{"formula": "UAl2Tl3CoSe8(1 1 0) surface", "sg": "P-42c", "xc": "ML-r2SCAN+rVV10", "VBM depth below vacuum [eV]": 4.8}
{"formula": "dibarium magnesium disilicate(1 0 1) surface", "sg": "P-421m", "xc": "ML-r2SCAN", "VBM depth below vacuum [eV]": 5.2}
{"formula": "CaNdAlO4", "sg": "I4mm", "case": "(105) surface", "xc": "ML-r2SCAN", "remark": "4f levels left out", "VBM depth below vacuum [eV]": 5.5}
{"formula": "tin iridium sulfide Sn3Ir2S3", "sg": "R-3", "case": "(21-34)-oriented surface", "xc": "ML-r2SCAN", "VBM depth below vacuum [eV]": 4.9}
{"formula": "lutetium copper zinc selenide LuCuZnSe3", "sg": "R3m", "case": "(21-31)-oriented surface", "xc": "ML-r2SCAN", "VBM depth below vacuum [eV]": 5.2}
{"formula": "cadmium zinc nickel oxide Cd6Zn2NiO9", "sg": "P-3m1", "case": "(10-16)-oriented surface", "xc": "ML-r2SCAN", "VBM depth below vacuum [eV]": 4.7}
{"formula": "γ-sodium tetrahydridoborate(0 0 1) surface", "xc": "ML-r2SCAN", "VBM depth below vacuum [eV]": 7.6}
{"formula": "Sc2SeSCl2(0 1 0) surface", "sg": "P2/c", "xc": "ML-r2SCAN", "VBM depth below vacuum [eV]": 6.7}
{"formula": "YNiO(PO4)", "sg": "P21/c", "case": "(0 1 0)-oriented surface", "xc": "ML-r2SCAN", "VBM depth below vacuum [eV]": 6.4}
{"formula": "rubidium tellurate(0 1 0) surface", "sg": "P21/c", "xc": "ML-PBEsol", "VBM depth below vacuum [eV]": 5.3}
{"formula": "praseodymium aluminum titanium oxide Pr5Al3Ti3O18", "sg": "C2/m", "case": "(1 1 1)-oriented surface", "xc": "ML-r2SCAN", "remark": "4f levels left out", "VBM depth below vacuum [eV]": 6.1}
{"formula": "thallium cadmium tin oxide Tl2CdSnO6", "sg": "Ibca", "case": "(1 1 1)-oriented surface", "xc": "ML-r2SCAN", "VBM depth below vacuum [eV]": 6.5}